Machine-learning estimates, not calculations

| Crystal | Theory | Interface separation energy [J/m²] |
|---|---|---|
| bismuth(0001) [R-3m] deposited on hafnium diboride (10-11) [P6/mmm] | ML-r2SCAN+rVV10 | 0.99 |
| Fm-3m Cu(100) on Fm-3m Ca(111) | ML-r2SCAN+rVV10 | 2.19 |